Machine-learning estimates, not calculations

Pm-3m FeNi3(100) on Fd-3m MgAl2O4(100) | surrogate r2SCAN+rVV10 (remark: this method failed a lab check: work of separation) | interfacial work of separation 1.99 J m-2
P42/nmc Nb4O5(100) on Fm-3m LaH2(110) | surrogate r2SCAN+rVV10 | interfacial work of separation 2.54 J m-2
Ca₂SiO₄(100) on a Cu₂ZnGeS₄(001) substrate | surrogate r2SCAN+rVV10 | interfacial work of separation 0.72 J m-2
Nb(110)/B-terminated W<sub>2</sub>B(001) (CuAl2 structure) | surrogate r2SCAN+rVV10 (remark: this method has passed no lab check, and failed one on pairs that react) | interfacial work of separation 5.16 J m-2
Pnma PbBi<sub>2</sub>S<sub>4</sub>(001) on P4mm BaTiO<sub>3</sub>(110) | surrogate r2SCAN+rVV10 | interfacial work of separation 0.79 J m-2
Imm2 Cu<sub>2</sub>SnTe<sub>3</sub>(121) on P2<sub>1</sub>/c MoO<sub>2</sub>(10-1) | surrogate r2SCAN+rVV10 | interfacial work of separation 0.83 J m-2
I4/mcm Zr<sub>2</sub>Ni(101) on Cmcm InI(111) | surrogate r2SCAN+rVV10 (remark: this method failed a lab check: work of separation) | interfacial work of separation 1.77 J m-2
I4/mmm Y<sub>2</sub>BiO<sub>2</sub>(001) on Fm-3m Al(110) | surrogate r2SCAN+rVV10 | interfacial work of separation 2.05 J m-2
Sr(111)/Y<sub>2</sub>SiO<sub>5</sub>(001) (X2 oxyorthosilicate structure) | surrogate r2SCAN+rVV10 (remark: this method failed a lab check: a work of adhesion's change between two substrates) | interfacial work of separation 1 J m-2
R-3m Y<sub>2</sub>C(10-14) on P4/mbm RbAlF<sub>4</sub>(001) | surrogate r2SCAN+rVV10 (remark: this method failed a lab check: work of separation) | interfacial work of separation 0.18 J m-2
P6<sub>3</sub>/mcm Ti<sub>5</sub>Si<sub>3</sub>(0001) on Pm-3m Ba<sub>3</sub>SnO(111) | surrogate r2SCAN+rVV10 | interfacial work of separation 2.1 J m-2
CuZn(110)/VN(001) (rock salt structure) | surrogate r2SCAN+rVV10 (remark: this method has passed no lab check, and failed one on pairs that react) | interfacial work of separation 1.55 J m-2
I4/mcm TiSb<sub>2</sub>(101) on I4/mcm AgAuF<sub>4</sub>(100) | surrogate r2SCAN+rVV10 (remark: this method failed a lab check: work of separation) | interfacial work of separation 2.7 J m-2
R32 Ni<sub>3</sub>Se<sub>2</sub>(10-11) on Fddd TiGe<sub>2</sub>(001) | surrogate r2SCAN+rVV10 | interfacial work of separation 1.83 J m-2
La(001)/Mo-terminated MoB<sub>2</sub>(0001) (rhombohedral MoB<sub>2</sub> structure) | surrogate r2SCAN+rVV10 (remark: this method has passed no lab check, and failed one on pairs that react) | interfacial work of separation 2.76 J m-2
P6<sub>3</sub>/mmc TiSe(10-10) on F-43m Li<sub>2</sub>AgSb(100) | surrogate r2SCAN+rVV10 (remark: this method failed a lab check: work of separation) | interfacial work of separation 0.86 J m-2